In3Rh7(1 0 0) (P21/m) was studied in ML-RPBE, where its RPBE ΔE_ads(*Cl) equals -0.74 eV.

Ag3Ge(0 0 1) (Pmmn) was studied in ML-r²SCAN, where its r²SCAN adsorption energy of CH3 equals 0.92 eV.

Au12Ca28Si2C21(01-11) (P-3) was studied in ML-RPBE, where its RPBE ΔE_ads(*H) equals -0.54 eV.

The (011) surface of CaBiGaO4 (P212121) was studied in ML-RPBE, where its RPBE ΔE_ads(*Cl) equals -0.03 eV.

Within ML-RPBE, Zn4Pt3Pd(0 0 1) (P21/m) is found to have a RPBE ΔE_ads(*H) of -0.22 eV.

MoNiCa2(1 0 -1) (P21/m) was studied in an ML model of the study of adsorption in HSE06+D4 (starting from r2SCAN's structures), where its HSE06+D4 adsorption energy of nitrogen equals -1.49 eV.

AuRh2Ti3BN2(1 0 0) (Pm) was studied in ML-RPBE, where its RPBE ΔE_ads(*H) equals -0.39 eV.

Ir2B(0 0 1) (P4/nmm) was studied in ML-RPBE, where its RPBE ΔE_ads(*C) equals 1.46 eV.

The (110) surface of Pm4ZnGa4Hg3Pd12 (P4/mmm) was studied in an ML model of the study of adsorption in HSE06 (starting from r2SCAN's structures), where its HSE06 adsorption energy of CO equals -1.13 eV.

The (10-11) surface of ZrNb4Se8 (P63/mmc) was studied in an ML model of the study of adsorption in HSE06+D4 (starting from r2SCAN's structures), where its energy of adsorption of CH3 from the D4-corrected HSE06 hybrid functional equals 0.02 eV.

Within ML-RPBE, Y2Ca3Sb4(0 0 1) (C2221) is found to have a RPBE ΔE_ads(*H) of 0.43 eV.

Within ML-RPBE, Au2Ag2Fe2TlMn(1 0 0) (Immm) is found to have a RPBE ΔE_ads(*N) of 0.38 eV.